Predictions of a model fitted to DFT for possibly hypothetical materials

We ran ML-r2SCAN+rVV10 on Si10H9CdNO8 [P-1] and found that its CBM effective mass is 2.1 m₀.
We ran ML-r2SCAN+rVV10 on CuLaPBr [R-3m, #166] and found that its CBM effective mass is 0.8 m₀.
We ran ML-r2SCAN+rVV10 on Ag2ThI3Cl3 [C2/m, monoclinic] and found that its CBM effective mass is 3 m₀.
We ran ML-r2SCAN on Sr$_{3}$Si$_{2}$As$_{4}$ [C2/c, #15] and found that its CBM effective mass is 0.4 m₀.
We ran ML-r2SCAN on InLaO$_{3}$ [P3m1, #156] and found that its CBM effective mass is 0.4 m₀.
We ran ML-r2SCAN on Tm$_{2}$FeS$_{4}$ [Ibca, #73] and found that its CBM effective mass is 2.3 m₀.
We ran ML-r2SCAN+U on W$_{4}$ThLa$_{2}$PbO$_{14}$ [C2/m, #12] and found that its CBM effective mass is 2.6 m₀.
We ran ML-r2SCAN+rVV10 on C$_{14}$H$_{17}$BrCl$_{2}$N$_{2}$S [P-1, #2] and found that its CBM effective mass is 6 m₀.
When (NH4)2PdCl6 [P-1] is calculated with ML-r2SCAN+rVV10, the CBM effective mass is 0.9 m₀.
When PtInBiS$_{3}$ [P2$_{1}$, #4] is calculated with ML-r2SCAN, the CBM effective mass is 0.5 m₀.
When Eu$_{2}$GeB$_{2}$O$_{8}$ [Pbcn, #60] is calculated with ML-r2SCAN, the CBM effective mass is 19 m₀.
When SnPuYK$_{4}$S$_{7}$ [Cc, #9] is calculated with ML-r2SCAN, the CBM effective mass is 15 m₀.